Please note that all values here are machine-learned estimates of the indicated method's results, not actual calculations or measurements. Some random noise has been added.

The table lists the estimated hybrid DFT (HSE06) total binding energy (fully separated minus clustered, neutral charge states throughout) for a dopant-vacancy complex of composition SiS3V in diamond-cubic germanium as about 6.4 eV.
Going by estimated DFT (r2SCAN), the segregation energy per dopant atom for one carbon atom in an interstitial position at the interface between Sc and Ge(001) (remark: an idealized interface) should be about -2.86 eV.
With estimated DFT (r2SCAN), the interfacial work of separation for the Au(111)/SrF2(111) (fluorite type) boundary decorated with phosphorus at an areal density of 11.9 nm^-2 (remark: not checked against measurements) is 0.1 J/m^2.
With estimated hybrid DFT (HSE06), the binding energy (separated minus paired, all defects neutral) for monolayer MoS2 with substitutional lanthanum on the Mo site sitting right next to a single fluorine atom replacing S is about 2.4 eV.
With estimated DFT (r2SCAN), the segregation energy (final minus initial energy as the dopant leaves the semiconductor interior for the best interface site) for the tungsten interstitial at the junction of LaGe and Si(110) (remark: an idealized interface) is -3.0 eV.
Estimated hybrid DFT (HSE06) predicts the binding energy Eb (neutral pair from neutral constituents, > 0 is attractive) for a palladium–lithium defect pair (Pd_i–Li_i) in zinc-blende Si0.5Ge0.5 (an ordered alloy) to be about 1.27 eV.
For Yb on Ge(110) with substitutional arsenic at the interface (remark: an idealized interface), the segregation energy per dopant atom expected from estimated DFT (r2SCAN) is -1.8 eV.
Property: interfacial work of separation (both surfaces relaxed, impurity retained by the one that binds it more strongly); system: Au(111) on LiNbO3(11-20) (lithium niobate type) with titanium at 12.2 atoms per nm² where the two meet (remark: this method failed a lab check: a work of adhesion's change between two substrates); estimated r2SCAN+rVV10 value: 3.0 J/m^2.
Question: For the Ag(111)/ZrN(001) (rock salt type) junction incorporating 7.6 fluorine atoms per square nanometre (remark: this method has passed no lab check, and failed one on pairs that react), what is the relaxed separation energy per unit area in estimated r2SCAN+rVV10? Answer: 0.7 J/m^2.
We report the estimated r2SCAN+rVV10 film-substrate work of separation (including relaxation, with the impurity remaining on the surface where it is more stable) for the Ba(110)/MgO(001) (rock salt type) interface after the addition of an amount of nitrogen equivalent to 1.17 ML (remark: this method failed a lab check: a work of adhesion's change between two substrates) as about 0.4 J/m^2.
The estimated r2SCAN+rVV10 functional places the relaxed work of separation (cost per unit area of detaching the film, with the impurity on the more favourable face) for a layer of Tl(0001) on a substrate of O-terminated PtCoO2(0001) (delafossite type) with 10.1 titanium atoms per square nanometre sandwiched between them (remark: this method has passed no lab check, and failed one on pairs that react) at 1.73 J/m^2.
The total binding energy (neutral cluster relative to all its separate neutral parts, positive if bound) for the dopant-decorated vacancy BeSnV in germanium, according to estimated hybrid DFT (HSE06), is 1.5 eV.
As for a complex of a substitutional Sr impurity and a substitutional Co impurity (SrSi–CoSi) in diamond cubic Si, the binding energy (energy released on pairing) for neutral pair from neutral constituents with estimated hybrid DFT (HSE06) comes out at 1.52 eV.
Applied to the Sc_i defect at the plane of contact between Er3Si5 (AlB2 type with ordered vacancies) and Si(110) (remark: an idealized interface), estimated DFT (r2SCAN) gives the bulk-to-interface segregation energy as about -2.0 eV.
Note on the chlorine interstitial placed at the CaGe (CrB type)-on-Ge(110) interface (remark: an idealized interface): segregation energy (minimum dopant energy over interface sites minus its energy within the semiconductor) with estimated DFT (r2SCAN) is -2.1 eV.
Based on estimated DFT (r2SCAN), the dopant segregation energy for IrSi on Si(110) with a single titanium interstitial at the interface (remark: an idealized interface) is estimated at -1.65 eV.
The estimated hybrid DFT (HSE06) result for the capture energy (drop in energy on adding one neutral interstitial to the neutral cluster) of the complex formed when one hafnium atom in an interstitial position joins a vacancy with one Bi on neighbouring lattice sites in diamond-cubic Ge (Fd-3m) is 2.6 eV.
Note that the estimated r2SCAN+rVV10 work of separation (relaxed, with the impurity staying on whichever surface gives the lower energy) for RuAl(110) deposited over 2.6e14 boron atoms per square centimetre on VC(001) (rock salt type) (remark: this method has passed no lab check, and failed one on pairs that react) is about 3.2 J/m^2.
